Machine-learning estimates for known or invented materials

When amorphous Nb$_{2}$O$_{5}$-Ta$_{2}$O$_{5}$ (molar ratio 74:26) is calculated with ML-r2SCAN with HSE06's shift (remark: a learned potential made the glass; this method failed a lab check), the estimated Tauc gap is 4.20 eV.
We ran ML-r2SCAN+U on monoclinic YCrSbO$_{6}$ (Cc) and found that its E$_{f}$ is -2.48 eV per atom.